Output of a DFT surrogate (not simulated directly).

When Ac1 H9 Ho2 O9 (P63/m, #176) (300 K) is calculated with ML-DFT (r2SCAN), the isotopically pure lattice thermal conductivity is 2.7 W/(m K).

When In3 O6 Tl1 (P-1, #2) is calculated with ML-DFT (r2SCAN), the mean lattice thermal conductivity with one isotope of each element at 300 K by the Boltzmann equation in r2SCAN is 6 W/(m K).

When ScYS3 (P21/m) (at 300 K) is calculated with ML-r2SCAN+rVV10, the isotopically pure lattice thermal conductivity is 5 W/(m K).

When Ge2 N3 Na1 (Cmc21, #36) is calculated with ML-DFT (r2SCAN), the mean lattice thermal conductivity with one isotope of each element at 300 K by the Boltzmann equation in r2SCAN is 33 W/(m K).

When Na2 O6 Si1 U1 (P21/m, #11) (300 K) is calculated with ML-DFT (r2SCAN), the isotopically pure lattice thermal conductivity is 1.7 W/(m K).

When lead(II) tellurite (Pnma, #62) is calculated with ML-r2SCAN+rVV10, the mean lattice thermal conductivity with one isotope of each element at 300 K by the Boltzmann equation in r2SCAN is 1.1 W/(m K).

When beryllium orthosilicate (Pnma, #62) (300 K) is calculated with ML-DFT (r2SCAN), the isotopically pure lattice thermal conductivity is 65 W/(m K).

We ran ML-r2SCAN+rVV10 on Ba4 Ca2 Mg2 P6 Zn1 (P-4m2, #115) (300 K) and found that its isotopically pure lattice thermal conductivity is 2.4 W/(m K).

When copper cadmium germanium selenide (I-42m, #121) is calculated with ML-DFT (r2SCAN), the mean lattice thermal conductivity with one isotope of each element at 300 K by the Boltzmann equation in r2SCAN is 4 W/(m K).

When actinium mononitride (P63mc, #186) is calculated with ML-DFT (r2SCAN), the mean lattice thermal conductivity with one isotope of each element at 300 K by the Boltzmann equation in r2SCAN is 26 W/(m K).

When Ba4 Mg2 S9 Y2 (I-42d, #122) (300 K) is calculated with ML-DFT (r2SCAN), the isotopically pure lattice thermal conductivity is 1.3 W/(m K).

When I1 K1 O6 Sn4 (P6/mmm, #191) (300 K) is calculated with ML-r2SCAN+rVV10, the isotopically pure lattice thermal conductivity is 5 W/(m K).